Estimated by a model fitted to DFT

{"compound": "YCuS₂(001) grown on La₂O₂S(0001)", "method": "ML-predicted r2SCAN+rVV10", "W_sep [J/m^2]": 0.6}